crystal; space group; theory; bulk modulus [GPa]
ThAg6TePt5; P4/nmm, No. 129; ML-r²SCAN+rVV10; 135